RbCuSe (rubidium copper selenide) (#129)
functional: ML-r2SCAN
r2SCAN electronic dielectric constant: 5.81

Fe4O(AsO4)2 (Pnma), at 300 K
functional: ML-r2SCAN
lattice thermal conductivity κl in the absence of isotopic disorder: 3.15 W m⁻¹ K⁻¹

β-Ga2O3 (001) contacted by VPt2
functional: ML-r2SCAN with HSE06 band edges
remark: this method failed a lab check
n-type barrier height: 0.41 eV

TaNb6Ir (Pm-3), Nb and Ir on each other's sites, charge: 0
functional: ML-r2SCAN
formation energy of a pair of neighbouring anti-site defects: 0.68 eV

HgSn2Br6 (C2/m)
functional: ML-r2SCAN+rVV10
formation energy from the elements: -0.72 eV per atom

MgAgAu4 intermetallic (#12), (1 0 0) slab
functional: ML-RPBE
energy of nitrogen adsorption with the revised Perdew–Burke–Ernzerhof (RPBE) functional: 2.22 eV

β-Al0.25In0.25Ga1.5O3/β-Ga1.5In0.5O3, strained to β-Al0.75In0.5Ga0.75O3 (001)
functional: an ML model of a dielectric-dependent hybrid + SOC
remark: this method failed a lab check
conduction band offset (β-In0.5Ga1.5O3 relative to β-Al0.25In0.25Ga1.5O3): -0.29 eV

cubic ZnS (110)/cubic Ge (100) stack, fit 2
functional: ML-r2SCAN+rVV10
remark: this method failed a lab check
work of separation (WoS): 0.78 J m-2

Cd4NiSi2S7 (#1)
functional: ML-HSE06
estimated bandgap: 1.75 eV

HfGeO4 (112) (scheelite type) covered by CuZn (110)
functional: ML-r2SCAN+rVV10 with HSE06 band edges
n-type barrier height: 2.77 eV

1T-PtTe2 (0001)/TiO2 (101) (P42/mnm) stack
functional: ML-r2SCAN+rVV10
remark: this method failed a lab check
work of separation (WoS): 0.37 J m-2

RaMo(PO4)2 (#2), radium vacancy hopping, ion charge: 2, path: the easiest
functional: ML-HSE06 on a learned potential's paths
migration barrier: 1.64 eV

Sr3IrZn intermetallic (#59), (0 0 1) slab
functional: ML-r2SCAN
ΔE_ads(NH3) at the r²SCAN level: -0.62 eV

SnNb2TeO10 (#1), neutral oxygen vacancy, oxygen-rich environment
functional: ML-r2SCAN
energy of formation: 1.82 eV

Zn4As2S (Cmcm)
functional: ML-r2SCAN
CBM effective mass: 0.174 m0

CsGaS2 (cesium gallium sulfide) (#15), (3 1 -1) slab
functional: ML-PBEsol
ionization energy: 5.09 eV